Approximate values: calculated results with some random noise added.

Property: valence band offset (bottom layer relative to the top layer); system: MoSi2N4 on SnS2 (remark: this method failed a lab check: barrier for holes); approximate r²SCAN+rVV10 with HSE06 band edges value: -1.47 eV.
Using approximate r²SCAN+rVV10 with HSE06 band edges, we find that the valence band offset (bottom layer relative to the top layer) for a vertical W0.75Mo0.25S2/ZrS2 heterostructure of monolayers (remark: this method failed a lab check: barrier for holes) is -1.1 eV.
Approximate r²SCAN+rVV10 with HSE06 band edges predicts the valence band offset (bottom layer relative to the top layer) for MoO3 on WSe2 (remark: unreliable, as it has next to no gap; this method failed a lab check: barrier for holes) to be about 2.3 eV.
What does approximate r²SCAN+rVV10 with HSE06 band edges give for the valence band offset (bottom layer relative to the top layer) of GeH on PtSTe (remark: this method failed a lab check: barrier for holes)? about 0.1 eV.
For reference, the approximate r²SCAN+rVV10 with HSE06 band edges valence band offset (bottom layer relative to the top layer) for a vertical MoTeS/HgI2 heterostructure of monolayers (remark: this method failed a lab check: barrier for holes) is -0.38 eV.
The table lists the approximate r²SCAN+rVV10 with HSE06 band edges valence band offset (bottom layer relative to the top layer) for a vertical WSe2/HfNCl heterostructure of monolayers (remark: this method failed a lab check: barrier for holes) as about -2.40 eV.
Approximate r²SCAN+rVV10 with HSE06 band edges | a vertical MoSe2/SnS2 heterostructure of monolayers (remark: this method failed a lab check: barrier for holes) | valence band offset (bottom layer relative to the top layer) | about -2.21 eV
In this work, the valence band offset (bottom layer relative to the top layer) for a vertical BN/MoSe2 heterostructure of monolayers (remark: this method failed a lab check: barrier for holes) at the approximate r²SCAN+rVV10 with HSE06 band edges level is about 1.04 eV.
